Estimates, from a fitted model

Table. ML-estimated average atomic volume [Å³ per atom].
Cs2MgSnS4: 32.1
La2EuB10I3O30: 12.99
BaCaSi: 32.8
HfFe: 15.66
orthorhombic Nb2CoSi2 (space group Immm): 14.17
Eu2V4SiBr2O20: 14.65
AlSi2YO7: 11.53
GeKSbSe4: 29.6
H8O2SeNCl: 10.31
Ba2CuMoO6: 13.32
Cu3Pd5 (space group R-3m): 13.68
Ag2LiVO4: 12.94
CsCr4BiO14: 16.27
Co2C4IN4O4F6: 16.21
Si2AgH2Se2I2Cl (space group P212121): 26.4
FeRbSO: 22.0